orthorhombic Al2Tc3IrW3 (Cmcm)
functional: ML-DFT-r2SCAN
unscreened plasma frequency: 3.52 eV

monoclinic IrCuO2 (P21/m)
functional: ML-DFT-r2SCAN
effective mass of electrons: 0.68 mₑ

tetragonal NiPt4Zn3 (I4/mmm)
functional: ML-DFT-r2SCAN
unscreened plasma frequency: 4.67 eV

monoclinic SV2O7 (P21)
functional: ML-r²SCAN+U
remark: without LO-TO splitting
top zone-centre optical mode: 1207 cm-1

trigonal Zn18Ag37Sn5Pt18 (P321)
functional: ML-DFT-r2SCAN
estimated VBM–CBM gap: 0.00 eV

monoclinic GdSi(PO4)2 (C2), temperature: 300 K
functional: ML-r²SCAN+U
isotope-pure lattice thermal conductivity (LTC): 2.73 W/mK

HgAl2S3 (P-3m1)
functional: ML-r²SCAN, quasi-harmonic to first order
direction-averaged linear expansion coefficient αL(300 K) computed with the r2SCAN functional: 14.5 ppm/K

triclinic Sr2Ag3Bi3Sb4Te8S3 (P-1)
functional: ML-r²SCAN+rVV10
ΔHf: -0.51 eV atom⁻¹

orthorhombic CoZn2In (Pmmn)
functional: ML-r²SCAN+rVV10
ΔHf: 0.04 eV atom⁻¹

crystalline HfAlN2 on amorphous SiO2
functional: ML-DFT-r2SCAN
remark: a learned potential made the glass
rigid work of separation: 2.03 J m⁻²

monoclinic MoP5O15 (P21/m), (001) facet
functional: ML-r²SCAN+U
E_vac − E_VBM: 8.12 eV

amorphous Si54Mg46 oxide
functional: ML-DFT-r2SCAN
remark: a learned potential made the glass
estimated electronic band gap taking tail states into account: 4.29 eV

Mo(110) (Im-3m) contact on GeTe(100) (Fm-3m)
functional: ML-r²SCAN+rVV10 with HSE06 band edges
remark: this method failed a lab check
Schottky barrier Φn: 0.32 eV

orthorhombic La2Ti4O11 (Pbca), (110) facet
functional: ML-DFT-r2SCAN
E_vac − E_VBM: 6.48 eV

tetragonal NiPdZn6 (P4/mmm)
functional: ML-DFT-r2SCAN
K0: 134 GPa

Sn4As3–AlGaN2(10-10) interface
functional: ML-r²SCAN with HSE06 band edges
remark: this method failed a lab check
Schottky barrier Φn: 1.74 eV